A fitted model's guesses for known or invented materials

ML-r2SCAN+rVV10 run on WO3 (001) with a Sn (100) overlayer (remark: this method failed a lab check) finished: W_sep = 0.57 J m-2
ML-r2SCAN+rVV10 run on CaO (001) with a Zn (0001) overlayer (remark: this method failed a lab check) finished: W_sep = 0.75 J m-2
ML-r2SCAN+rVV10 run on Rh(001) on TaSi2(11−21) (C40 structure) (remark: this method failed a lab check) finished: W_sep = 5.34 J m-2
ML-r2SCAN+rVV10 run on NiGe (011) with a Pt3Sn (111) overlayer (remark: this method failed a lab check) finished: W_sep = 2.54 J m-2
ML-r2SCAN+rVV10 run on Cr(110) on Ti-ended Ti5Si3(0001) (Mn5Si3 structure) (remark: this method failed a lab check) finished: W_sep = 3.32 J m-2
ML-r2SCAN+rVV10 run on Cr(110) on IrO2(101) (rutile structure) (remark: this method failed a lab check) finished: W_sep = 4.45 J m-2
ML-r2SCAN+rVV10 run on C-terminated MoC (0001) with a Co (0001) overlayer (remark: this method failed a lab check) finished: W_sep = 5.95 J m-2
ML-r2SCAN+rVV10 run on Ni(111) on Nb2C(01−11) (anti-CdI2 structure) (remark: this method failed a lab check) finished: W_sep = 4.18 J m-2
ML-r2SCAN+rVV10 run on Ag(111) on PbF2(110) (fluorite structure) (remark: this method failed a lab check) finished: W_sep = 0.45 J m-2
ML-r2SCAN+rVV10 run on Cu3Au(111) on TaSi2(11−21) (C40 structure) (remark: this method failed a lab check) finished: W_sep = 3.05 J m-2
ML-r2SCAN+rVV10 run on Zr-terminated ZrB2 (0001) with an Ir (001) overlayer (remark: this method failed a lab check) finished: W_sep = 6.38 J m-2
ML-r2SCAN+rVV10 run on LaB6 (111) with a W (110) overlayer (remark: this method failed a lab check) finished: W_sep = 3.27 J m-2
ML-r2SCAN+rVV10 run on rutile-type TiO2 (100) with a Cu (111) overlayer (remark: this method failed a lab check) finished: W_sep = 0.72 J m-2
ML-r2SCAN+rVV10 run on YTaO4 (−111) with a CuPd (110) overlayer (remark: this method failed a lab check) finished: W_sep = 1.02 J m-2
ML-r2SCAN+rVV10 run on BaWO4 (001) with an Al3Sc (111) overlayer (remark: this method failed a lab check) finished: W_sep = 0.70 J m-2
ML-r2SCAN+rVV10 run on W(110) on ZrSi2(001) (C49 structure) (remark: this method failed a lab check) finished: W_sep = 4.25 J m-2